Surrogate-model predictions

ML-DFT-HSE06 predicts that Fe_i-Sn_Hf in monoclinic hafnium dioxide (space group #14) has a pair binding energy (Sn_Hf (q = -2) + Fe_i (q = -1) → (Sn_Hf-Fe_i) (q = -3), energy released on pairing) of 0.19 eV. ML-predicted DFT-HSE06 predicts that Te_C-Be_C in 4H-silicon carbide (remark: shallow levels aren't counted) has a (0/2−) level relative to the valence band maximum of 3.05 eV. ML-estimated DFT-HSE06 gives Cl_i-Pd_Si in c-silicon a pair binding energy (Pd_Si (q = 0) + Cl_i (q = +1) → (Pd_Si-Cl_i) (q = +1), energy released on pairing) of 0.98 eV. ML-DFT-HSE06 predicts that Ti_Al-Sn_Al in corundum (aluminium oxide) has a pair binding energy (Sn_Al (q = +1) + Ti_Al (q = 0) → (Sn_Al-Ti_Al) (q = +1), energy released on pairing) of 0.09 eV.